# Values estimated by a neural network for materials that may not exist (not calculations)

a-HfO₂ with a GaTa metal gate, with 7 interfacial O atoms per nm² by ML-DFT (r2SCAN) (remark: a learned potential made the glass; this method failed a lab check) -> effective gate work function φm,eff 4.38 eV